ML estimates for real and hypothetical materials:

We ran ML-r²SCAN+rVV10 on rhombohedral Sb(0001) on a trigonal Pd3P2S8(0001) substrate (remark: this method failed a lab check) and found that its ideal work of separation (W_sep) is 0.16 J/m2.